Surrogate-model predictions for known or invented materials.

Q: What does ML-r2SCAN give for Pu2Ti2SiGeO12 in I-42m (temperature: 300)?
A: The mean κ_lat at 300 K with no phonon–isotope scattering (r2SCAN phonon BTE) is 5.0 W m⁻¹ K⁻¹.

Q: What does ML-r2SCAN give for trigonal Rb2TcF6 in No. 164 (temperature: 300 K)?
A: The lattice thermal conductivity κl in the absence of isotopic disorder is 1.00 W m⁻¹ K⁻¹.

Task: estimate the ML-r2SCAN result for In2Pt2O7 in Fd-3m (temperature: 300).
Answer: mean κ_lat at 300 K with no phonon–isotope scattering (r2SCAN phonon BTE) 13.5 W m⁻¹ K⁻¹

Q: What does ML-r²SCAN+rVV10 give for orthorhombic Cu2SiSe3 in No. 36 (temperature: 300)?
A: The mean κ_lat at 300 K with no phonon–isotope scattering (r2SCAN phonon BTE) is 4.3 W m⁻¹ K⁻¹.

Q: What does ML-r2SCAN give for rhombohedral Na6TeO6 in No. 148 (temperature: 300 K)?
A: The lattice thermal conductivity κl in the absence of isotopic disorder is 3.3 W m⁻¹ K⁻¹.

Task: estimate the ML-r²SCAN+rVV10 result for rhombohedral KErTe2 in No. 166 (temperature: 300 K).
Answer: lattice thermal conductivity κl in the absence of isotopic disorder 3.21 W m⁻¹ K⁻¹

Task: estimate the ML-r²SCAN+rVV10 result for cubic Mg3HgSe4 in No. 215 (temperature: 300 K).
Answer: lattice thermal conductivity κl in the absence of isotopic disorder 3.03 W m⁻¹ K⁻¹

Q: What does ML-r2SCAN give for triclinic AlGaReTe6Mo3 in No. 1 (temperature: 300)?
A: The mean κ_lat at 300 K with no phonon–isotope scattering (r2SCAN phonon BTE) is 4.4 W m⁻¹ K⁻¹.

Task: estimate the ML-r2SCAN result for orthorhombic Fr2Ge3S4 in No. 71 (temperature: 300 K).
Answer: lattice thermal conductivity κl in the absence of isotopic disorder 0.72 W m⁻¹ K⁻¹

Task: estimate the ML-r2SCAN result for rhombohedral Bi2TeS2 in No. 160 (temperature: 300).
Answer: mean κ_lat at 300 K with no phonon–isotope scattering (r2SCAN phonon BTE) 1.61 W m⁻¹ K⁻¹

Q: What does ML-r²SCAN+rVV10 give for PbHg4S5 in P3m1?
A: The mean κ_lat at 300 K with no phonon–isotope scattering (r2SCAN phonon BTE) is 0.45 W m⁻¹ K⁻¹.

Task: estimate the ML-r²SCAN+rVV10 result for Cu2AgSb2AsS6 in I-4 (at 300 K).
Answer: lattice thermal conductivity κl in the absence of isotopic disorder 0.91 W m⁻¹ K⁻¹

Q: What does ML-r2SCAN give for CsCu2VS4 in Ama2?
A: The mean κ_lat at 300 K with no phonon–isotope scattering (r2SCAN phonon BTE) is 1.10 W m⁻¹ K⁻¹.

Task: estimate the ML-r²SCAN+rVV10 result for orthorhombic MgCd2Se3 in No. 44.
Answer: mean κ_lat at 300 K with no phonon–isotope scattering (r2SCAN phonon BTE) 5.3 W m⁻¹ K⁻¹

Q: What does ML-r2SCAN give for triclinic La6ThZrI2O12 in No. 1 (temperature: 300)?
A: The mean κ_lat at 300 K with no phonon–isotope scattering (r2SCAN phonon BTE) is 2.64 W m⁻¹ K⁻¹.

Task: estimate the ML-r2SCAN result for monoclinic CsRb2ZnCd2As3 in No. 4 (temperature: 300).
Answer: mean κ_lat at 300 K with no phonon–isotope scattering (r2SCAN phonon BTE) 0.65 W m⁻¹ K⁻¹

Q: What does ML-r2SCAN give for YF3 in Pnma?
A: The mean κ_lat at 300 K with no phonon–isotope scattering (r2SCAN phonon BTE) is 4.7 W m⁻¹ K⁻¹.

Task: estimate the ML-r²SCAN+rVV10 result for tetragonal Na3PbZrTe4I in No. 76 (temperature: 300).
Answer: mean κ_lat at 300 K with no phonon–isotope scattering (r2SCAN phonon BTE) 0.51 W m⁻¹ K⁻¹

Task: estimate the ML-r2SCAN result for monoclinic LaTaO4 in No. 15 (temperature: 300 K).
Answer: lattice thermal conductivity κl in the absence of isotopic disorder 3.5 W m⁻¹ K⁻¹

Q: What does ML-r²SCAN+rVV10 give for monoclinic IBr3O in No. 8 (temperature: 300 K)?
A: The lattice thermal conductivity κl in the absence of isotopic disorder is 0.58 W m⁻¹ K⁻¹.

Task: estimate the ML-r2SCAN result for tetragonal ThMgSbN in No. 119 (temperature: 300 K).
Answer: lattice thermal conductivity κl in the absence of isotopic disorder 6.5 W m⁻¹ K⁻¹

Task: estimate the ML-r²SCAN+rVV10 result for monoclinic Be2Sn2As3P in No. 5 (temperature: 300 K).
Answer: lattice thermal conductivity κl in the absence of isotopic disorder 26.9 W m⁻¹ K⁻¹

Q: What does ML-r2SCAN give for monoclinic Cs2H2As2O7 in No. 15?
A: The mean κ_lat at 300 K with no phonon–isotope scattering (r2SCAN phonon BTE) is 0.77 W m⁻¹ K⁻¹.

Task: estimate the ML-r2SCAN result for TiPo12Ge3O32 in P21 (at 300 K).
Answer: lattice thermal conductivity κl in the absence of isotopic disorder 1.18 W m⁻¹ K⁻¹